Estimates, from a fitted model

compound | ML-estimated heat of formation [eV/atom]
Sr(HO)2, -2.01
BeFeCo2, -0.20
Ba2PHO5, -2.86
IAs, -0.10
Mg(GaH4)2, 0.00
ScTa1.8P0.2NO5, -2.94
Sc4Sn, -0.51
W2N, -0.18
HoTlVAu3, -0.39
KBa2, -0.01
P2Ru2O7, -1.75
VIrO4, -1.66
Mn0.9Cd0.1I2, -0.77
TlIn6Ag9Te5Se9, -0.37
Mn3Pt5, -0.44
Al5Sn3, 0.01
BiPd2, -0.30
Sr2C, -0.01
V7C3, -0.50
GdZr2O6, -3.77
RuN4, 0.58
NiSe4O10, -0.85
ZnRhBr3Cl2, -0.88
Cl2SO3, -0.67
Ir2TiSi, -0.87
LuMg2, -0.09
KBrO2Cl2, -0.75
Cd3As2O6, -1.40
ZrTe4, -0.65
W2FeNi, 0.00
CoAsO4, -1.34
NaZnN, -0.23